Provenance: each value below was estimated by a machine-learned model emulating the named method, and none was calculated or measured. Some random noise has been added.

Note on substitutional Sn on the Si site at the a-Ta0.6Si0.4O2.3/Si(100) interface (remark: an idealized interface; a learned potential made the glass): minimum segregation energy (interface minus semiconductor interior, at the most favourable site) with ML-predicted DFT (r2SCAN) is -0.1 eV.
For a pair made of a Ge atom occupying an Al lattice site and a Si atom occupying an Al lattice site in AlN, the binding energy (positive if they attract) (between neutral defects) expected from ML-predicted hybrid DFT (HSE06) is about 0.36 eV.
Turning to an overlayer of W(110) on C-ended ζ-Fe2N-type W2C(110) with 3.8e14 atoms/cm² of Mg at the buried interface (remark: this method has passed no lab check, and failed one on pairs that react), the ML-predicted r2SCAN+rVV10 film-substrate work of separation (including relaxation, with the impurity remaining on the surface where it is more stable) amounts to about 3.15 J/m^2.
Question: For the (Mo_i + Se_N) complex in wurtzite gallium nitride, what is the binding energy (positive if they attract) (between neutral defects) in ML-predicted hybrid DFT (HSE06)? Answer: about 0.5 eV.
The ML-predicted hybrid DFT (HSE06) value of the binding energy (positive if they attract) (between neutral defects) for a Re atom occupying a Ga lattice site paired with Ni in an interstitial position in zinc-blende gallium monophosphide is 1.14 eV.
Evaluating the capture energy (drop in energy on adding one neutral interstitial to the neutral cluster) for the complex formed when Cr at an interstitial site joins a cluster of four Bi substituted next to a vacancy in diamond cubic silicon (#227) with ML-predicted hybrid DFT (HSE06) gives 0.8 eV.
Applied to Bi(0001) deposited over H at an areal density of 6.7 nm^-2 on calcium hexaboride-type LaB6(111) (remark: not checked against measurements), ML-predicted DFT (r2SCAN) gives the work of separation as about 0.1 J/m^2.
The ML-predicted DFT (r2SCAN) functional places the segregation energy (minimum dopant energy over interface sites minus its energy within the semiconductor) for the Mn_i defect at the SiGe(100) face beneath a layer of Gd (remark: an idealized interface) at -3.89 eV.
The short answer is that the ML-predicted hybrid DFT (HSE06) binding energy of the added interstitial for a monovacancy with two Ge substituted in its first shell in Si after capturing the Mo interstitial (remark: all defects neutral) is 3.15 eV.
The pairing energy for neutral defects (isolated defects minus complex) obtained with ML-predicted hybrid DFT (HSE06) for the vacancy-Ta pair (V<sub>Al</sub>–Ta<sub>Al</sub>) in zincblende AlAs (F-43m) is 2.21 eV.
ML-predicted r2SCAN+rVV10 relaxed separation work for Al(111) on CrB-type TaB(101) with F at a dose of 8.5e14 cm^-2 trapped beneath the film (remark: this method has passed no lab check, and failed one on pairs that react): about 2.0 J/m^2.
Using ML-predicted DFT (r2SCAN), we find that the dopant segregation energy (positive if the dopant prefers the semiconductor interior to every interface site) for Pb on Si(110) with a single Be atom replacing Si at the interface (remark: an idealized interface) is -1.26 eV.
In this work, the binding energy (positive if they attract) (between neutral defects) for a defect pair of a barium dopant on a molybdenum site and a molybdenum vacancy (Ba(Mo)–V(Mo)) in 2H-molybdenum disulphide at the ML-predicted hybrid DFT (HSE06) level is about 1.80 eV.
Applied to Mg(0001) in contact with Ti-ended 211 MAX-type Ti2AlN(0001) across an interface containing Cl at a coverage of 0.75 ML (remark: not checked against measurements), ML-predicted DFT (r2SCAN) gives the relaxed work of separation as 0.0 J/m^2.
ML-predicted r2SCAN+rVV10 predicts the interfacial work of separation for a layer of Ag(111) on a substrate of GeO2(101) (rutile type) with 1 ML of O sandwiched between them (remark: this method failed a lab check: a work of adhesion's change between two substrates) to be about 0.93 J/m^2.
